Surrogate-model predictions (not simulated directly).

The (11-21) surface of Cu6AuGe2 (P-62m) was studied in ML-r2SCAN, where its surface energy per unit area equals 1.02 J/m².